Calculated results with some random noise added

[approximate r2SCAN] orthorhombic YF3, interstitial Au atoms carrying total charge +3: migration enthalpy (in all three dimensions) = 1.62 eV
[approximate HSE06] 4H-SiC, interstitial Mg in charge state +2: migration energy (within the (0 0 1) plane) = 2.58 eV
[approximate r2SCAN] fcc Rh, vacancy-assisted Zr on Rh sites (with V_Rh): migration barrier (in all three dimensions) = 1.89 eV
[approximate r2SCAN] bixbyite In2O3, interstitial As atoms, q = +3: migration barrier (in all three dimensions) = 1.55 eV
[approximate r2SCAN] MgO (space group Fm-3m), interstitial Co diffusion, rock-salt, charge +1, unpaired electrons: 2: migration enthalpy (in all three dimensions) = 0.05 eV
[approximate HSE06] ZrSiO4 (space group I41/amd), interstitial In diffusion, zircon-type, charge +1: migration energy (along [0 0 1]) = 0.03 eV
[approximate r2SCAN] GeO2 (space group P3121), P in interstitial configuration with charge +5, α-quartz: long-range migration barrier (along [0 0 1]) = 2.43 eV
[approximate r2SCAN] orthorhombic Si2N2O, interstitial Be [+2]: diffusion barrier (along [0 0 1]) = 1.31 eV
[approximate HSE06] ZrO2 (space group P21/c), +4 state of C in interstitial configuration, monoclinic: diffusion barrier (along [0 0 1]) = 0.76 eV
[approximate r2SCAN] Ga2O3, Sn interstitial with charge +4, β-phase (remark: r2SCAN's barrier changed by +0.36 eV from the smaller supercell to the larger, so it may not be converged in the cell's size; In r2SCAN a form with the displaced host atom further from the guest, or the host further rearranged, lies up to 0.5 eV below the lowest compact form): long-range migration barrier (along [0 0 1]) = 0.98 eV
[approximate r2SCAN] ZnSe (space group F-43m), Cd migration by the vacancy mechanism, zinc-blende, on Zn's site, paired with a vacancy of Zn, charge -2: long-range migration barrier (in all three dimensions) = 1.63 eV
[approximate r2SCAN] rutile SnO2, Cl_O with a neighbouring V_O in the +3 charge state: diffusion barrier (in all three dimensions) = 2.12 eV
[approximate r2SCAN] bulk 2H-WSe2, diffusing Hf interstitials carrying total charge +2, unpaired electrons: 2 (remark: r2SCAN's barrier changed by -0.15 eV from the smaller supercell to the larger, so it may not be converged in the cell's size): rate-limiting migration barrier (within the (0 0 1) plane) = 0.99 eV
[approximate HSE06] cubic BN, C(N) diffusing via V(N) in charge state 0: migration barrier (in all three dimensions) = 7.47 eV
[approximate r2SCAN] TiN (space group Fm-3m), Ag_Ti + V_Ti complex, rock-salt: long-range migration barrier (in all three dimensions) = 3.58 eV
[approximate r2SCAN] BAs (space group F-43m), interstitially diffusing Hf carrying total charge +2, zinc-blende: hopping barrier for long-range diffusion (in all three dimensions) = 1.92 eV